Surrogate-model predictions

| Formula | Space group | Case | Theory | Binding energy (positive if they attract) (N_O(+3) + Sc_Hf(-1) → N_O–Sc_Hf(+2)) [eV] |
|---|---|---|---|---|
| monoclinic HfO2 | P21/c | N on O's site next to Sc on Hf's site | ML-HSE | 1.29 |